RhVTe4 (space group Cm) / ML-r2SCAN+rVV10 / shear modulus 18.9 GPa
Be2GeON2 (space group P-4m2) / ML-r²SCAN / shear modulus 161 GPa